Properties predicted by machine learning for real and hypothetical materials (not first-principles results).

ML-r2SCAN gives the (10-10) surface of Y4Nb21Co7S45 (P-6m2) a surface formation energy of 1.2 J m-2. ML-r²SCAN+rVV10 predicts that amorphous Si25Sb37Te38 (remark: a learned potential made the glass) has a volumetric mass density of 5.1 g/cm3.